Surrogate-model predictions

* Pm-3m SrTl(111) on P-6m2 MoP(0001): estimated r2SCAN+rVV10 ideal work of separation (W_sep) 2.76 J/m²
* cubic PdCu3(100)/orthorhombic FeAl3Si2(001): estimated r2SCAN+rVV10 ideal work of separation (W_sep) 3.8 J/m²
* Sb(0001) on top of In2O3(11−20) (corundum structure): estimated r2SCAN+rVV10 (remark: this method failed a lab check: a work of adhesion's change between two substrates) separation work 0.52 J/m²
* tetragonal MoO2(101)/cubic ZrO2(110): estimated r2SCAN+rVV10 (remark: this method failed a lab check: work of separation) ideal work of separation (W_sep) 2.06 J/m²
* hexagonal CuS(0001)/monoclinic LaVO4(001): estimated r2SCAN+rVV10 (remark: this method failed a lab check: work of separation) ideal work of separation (W_sep) 0.66 J/m²
* cubic PrB6(111)/hexagonal InGaO3(0001): estimated r2SCAN+rVV10 (remark: this method failed a lab check: work of separation) ideal work of separation (W_sep) 1.33 J/m²
* cubic LaRh2(111)/rhombohedral PdCoO2(0001): estimated r2SCAN+rVV10 ideal work of separation (W_sep) 4.16 J/m²
* P63/mmc Mg(0001) on Imma BaAg2(011): estimated r2SCAN+rVV10 ideal work of separation (W_sep) 1.08 J/m²
* tetragonal TiSb2(101)/tetragonal MgGeP2(110): estimated r2SCAN+rVV10 (remark: this method failed a lab check: work of separation) ideal work of separation (W_sep) 1.19 J/m²
* Bi(0001) on top of ScN(001) (rock salt structure): estimated r2SCAN+rVV10 (remark: this method failed its lab check) separation work 0.49 J/m²
* hexagonal Pt2B(10-10)/trigonal ZrTe2(0001): estimated r2SCAN+rVV10 ideal work of separation (W_sep) 0.9 J/m²
* orthorhombic Pd3Te2(010)/orthorhombic Ir2Si(100): estimated r2SCAN+rVV10 ideal work of separation (W_sep) 3.1 J/m²
* orthorhombic YSi(001)/orthorhombic Pt2Ge3(100): estimated r2SCAN+rVV10 ideal work of separation (W_sep) 2.8 J/m²
* orthorhombic Y3Ge5(001)/tetragonal Ba3In2O6(001): estimated r2SCAN+rVV10 (remark: this method failed a lab check: work of separation) ideal work of separation (W_sep) 0.72 J/m²
* cubic BaTe(100)/trigonal Nd2O2S(0001): estimated r2SCAN+rVV10 ideal work of separation (W_sep) 0.45 J/m²
* hexagonal MnSb(10-10)/cubic LaS(100): estimated r2SCAN+rVV10 ideal work of separation (W_sep) 1.08 J/m²
* tetragonal V3B2(110)/rhombohedral PdCoO2(01-12): estimated r2SCAN+rVV10 ideal work of separation (W_sep) 4.37 J/m²
* orthorhombic KNbO3(100)/rhombohedral CuInO2(11-20): estimated r2SCAN+rVV10 ideal work of separation (W_sep) 0.56 J/m²
* R3m MoS2(0001) on I4/mmm PbF4(001): estimated r2SCAN+rVV10 ideal work of separation (W_sep) 0.29 J/m²
* P41212 Ti5Si4(100) on R-3m NaYS2(0001): estimated r2SCAN+rVV10 (remark: this method failed a lab check: work of separation) ideal work of separation (W_sep) 0.7 J/m²
* hexagonal Tl(0001)/hexagonal Ba4Ta2O9(0001): estimated r2SCAN+rVV10 (remark: this method failed a lab check: work of separation) ideal work of separation (W_sep) 0.68 J/m²
* Cmc21 Cs2S3(110) on C2/m As2Te3(100): estimated r2SCAN+rVV10 ideal work of separation (W_sep) 0.2 J/m²
* P6/mmm FeSn(0001) on P63/mmc Os(10-10): estimated r2SCAN+rVV10 ideal work of separation (W_sep) 5.04 J/m²
* Li(110) on top of MgTiO3(10−14) (ilmenite structure): estimated r2SCAN+rVV10 (remark: this method failed a lab check: a work of adhesion's change between two substrates) separation work 1.29 J/m²
* hexagonal Cr2AlC(0001)/orthorhombic Cu2GeTe3(010): estimated r2SCAN+rVV10 ideal work of separation (W_sep) 2.58 J/m²
* tetragonal Pt3Ge(112)/tetragonal CuInS2(110): estimated r2SCAN+rVV10 (remark: this method failed a lab check: work of separation) ideal work of separation (W_sep) 1.52 J/m²
* orthorhombic YGe3(010)/hexagonal MoC(10-10): estimated r2SCAN+rVV10 ideal work of separation (W_sep) 3.38 J/m²
* Au(001) on Sr2TiO4(001) (K2NiF4 structure): estimated r2SCAN+rVV10 (remark: this method failed a lab check: a work of adhesion's change between two substrates) separation work 0.87 J/m²
* P63/mmc Co(0001) on I4/mmm Sr4As2O(001): estimated r2SCAN+rVV10 (remark: this method failed a lab check: work of separation) ideal work of separation (W_sep) 1.15 J/m²
* cubic Po(100)/cubic SrTiO3(110): estimated r2SCAN+rVV10 (remark: this method failed a lab check: work of separation) ideal work of separation (W_sep) 0.5 J/m²
* cubic Cs2SnCl6(100)/cubic SnTe(100): estimated r2SCAN+rVV10 ideal work of separation (W_sep) 0.17 J/m²
* hexagonal YSi2(10-11)/hexagonal Nb5N6(10-12): estimated r2SCAN+rVV10 ideal work of separation (W_sep) 1.78 J/m²